B11Ge10 (#139) | ML-r²SCAN | shear modulus of elasticity: 113 GPa
CrGa9B2O18 (#43) | ML-r²SCAN | shear modulus of elasticity: 81 GPa
Sr4AuAsS2 (#139) | ML-r2SCAN+rVV10 | shear modulus of elasticity: 30.6 GPa
ZrCoRhZn (#216) | ML-r²SCAN | shear modulus of elasticity: 61 GPa